Estimates for ideal, clean interfaces

We ran estimated r²SCAN+rVV10 on NbSi2(10-10) covered by Ca(111) and found that its work of separation is 2.41 J/m².